Estimated by a model fitted to DFT

| Compound | Symmetry | Case | Functional | Migration barrier [eV] |
|---|---|---|---|---|
| diamond-cubic C | - | calcium–vacancy pair moving on the carbon sublattice, q = 0 | ML-HSE | 9.68 |
| rutile TiO2 | - | Re_i diffusion, q = +1 | ML-predicted r²SCAN | 2.11 |
| garnet Y3Al5O12 | - | Cr_i diffusion, q = 0 | surrogate r²SCAN | 0.72 |
| ordered zinc-blende SiGe | - | O_i diffusion, q = -2 | ML-estimated r²SCAN | 1.75 |
| zinc-blende CdTe | - | C_i diffusion, q = -1 | ML-r²SCAN | 0.71 |
| tetragonal ZrO2 | - | Sb_i diffusion, q = +3 | ML-estimated HSE | 1.83 |
| rhombohedral LaAlO3 | - | Cr_i diffusion, q = +1 | ML-r²SCAN | 1.79 |
| 3C-SiC | - | titanium–vacancy pair moving on the carbon sublattice, q = -1 | ML-estimated r²SCAN | 4.74 |
| zinc-blende BAs | - | Zr_i diffusion, q = +2 | surrogate r²SCAN | 2.04 |
| zinc-blende ZnSe | - | Zr_i diffusion, q = +2 | ML-estimated r²SCAN | 1.36 |
| HfSiO4 | I41/amd | Se migration by the vacancy mechanism, zircon-type, on O's site, paired with a vacancy of O, charge -2 | estimated r²SCAN | 4.52 |
| NiSi | Pnma | Ga migration by the vacancy mechanism, orthorhombic, on Si's site, paired with a vacancy of Si | ML-estimated r²SCAN | 1.67 |
| diamond-cubic Si | - | C_i diffusion, q = -1 | surrogate HSE | 0.69 |
| orthorhombic YF3 | - | Be_i diffusion, q = +2 | ML-estimated HSE | 0.95 |
| fcc Ag | - | fluorine–vacancy pair moving on the silver sublattice | surrogate r²SCAN | 0.47 |
| β-Ga2O3 | - | antimony–vacancy pair moving on the gallium sublattice, q = -1 | ML-r²SCAN | 2.97 |